{"formula": "indium(III) phosphide", "sg": "#216", "case": "gallium substitutional on indium (GaIn)", "xc": "ML-HSE06 hybrid DFT", "remark": "further charges may be stable", "(+/0) thermodynamic transition level above the valence band edge [eV]": 0.01}